GaPt6Pd5 (Immm, orthorhombic) was studied in ML-DFT-r2SCAN, where its rms Fermi velocity ⟨v_F²⟩^(1/2) equals 2.89 ×10⁵ m/s.

TaZr5Si4 (P4/m, tetragonal) was studied in ML-DFT-r2SCAN, where its rms Fermi velocity ⟨v_F²⟩^(1/2) equals 3.66 ×10⁵ m/s.

CoBiSbSe6 (P4_2nm, tetragonal) was studied in ML-r²SCAN+U, where its rms Fermi velocity ⟨v_F²⟩^(1/2) equals 2.87 ×10⁵ m/s.

Within ML-r²SCAN+rVV10, Mo3AgNi4Ba2 (P-4m2, tetragonal) is found to have an rms Fermi velocity ⟨v_F²⟩^(1/2) of 2.84 ×10⁵ m/s.

Within ML-DFT-r2SCAN, V11Mn2 (R-3m, rhombohedral) is found to have an rms Fermi velocity ⟨v_F²⟩^(1/2) of 2.20 ×10⁵ m/s.

Within ML-DFT-r2SCAN, Rh3Hf2Si2 (R3m, rhombohedral) is found to have an rms Fermi velocity ⟨v_F²⟩^(1/2) of 2.48 ×10⁵ m/s.

Within ML-DFT-r2SCAN, NFe5Ga4 (P4/mmm, tetragonal) is found to have an rms Fermi velocity ⟨v_F²⟩^(1/2) of 2.86 ×10⁵ m/s.

Within ML-DFT-r2SCAN, PdMg2SrSn (P4/mmm, tetragonal) is found to have an rms Fermi velocity ⟨v_F²⟩^(1/2) of 6.75 ×10⁵ m/s.

Cu2Zn5Ti6Si2 (C2, monoclinic) was studied in ML-DFT-r2SCAN, where its rms Fermi velocity ⟨v_F²⟩^(1/2) equals 2.11 ×10⁵ m/s.

Within ML-DFT-r2SCAN, Ir2SnSb (Pmc21) is found to have an rms Fermi velocity ⟨v_F²⟩^(1/2) of 7.50 ×10⁵ m/s.

Within ML-DFT-r2SCAN, Zn4CaLa8 (C2/m, monoclinic) is found to have an rms Fermi velocity ⟨v_F²⟩^(1/2) of 2.17 ×10⁵ m/s.

NiPtHf2 (P2_1/m, monoclinic) was studied in ML-DFT-r2SCAN, where its rms Fermi velocity ⟨v_F²⟩^(1/2) equals 4.14 ×10⁵ m/s.